These calculated values have been blurred a little, so none is exact

Compound  Space group  Case  Method  Remark  Result
monoclinic HfO2  -  nitrogen replacing an oxygen atom paired with sulfur on the oxygen site  approximate HSE06  N_O–S_O(+7) has rearranged away from the named sites; N_O–S_O(+7) may not be converged; the host may rearrange around N_O(+3); a level of N_O–S_O may be missing  energy gain upon N_O(+3) + S_O(+4) → N_O–S_O(+7) 1.14 eV
4H-SiC  P63mc  C_Si-N_C pair  approximate HSE06  -  neutral complex dissociation energy 1.72 eV
monoclinic ZrO2  -  nearest-neighbor pair of Sr replacing a Zr atom and a Sr_Zr substitution  approximate HSE06  -  binding energy of the pair in charge state -4 -0.1 eV
wurtzite AlN  -  Mg on Al's site next to interstitial H  approximate HSE06  -  energy gain upon Mg_Al(-1) + H_i(+1) → Mg_Al–H_i(0) 1.33 eV
β-Ga2O3  -  substitutional Si on the Ga site paired with substitutional Li on the Ga site at nearest-neighbour distance  approximate HSE06  -  E_B (neutral) 3.38 eV
silicon  -  vacancy of Si next to interstitial H  approximate HSE06  -  E_B (neutral) 1.91 eV
wurtzite GaN  -  In-on-Ga substitution immediately neighbouring a vacant Ga site  approximate HSE06  In_Ga–v_Ga can rearrange into a lower defect  binding energy of the -2 complex 0.03 eV
sinoite (Si2N2O)  -  complex of N replacing an O atom and a vacancy on the O site  approximate HSE06  -  binding energy when E_F lies at the conduction band's bottom -0.66 eV
HfZrO4  Pc  1NN complex of La occupying one Zr site with a single C atom replacing O, an ordered alloy  approximate HSE06  -  binding energy (positive if they attract) (between neutral defects) 2.97 eV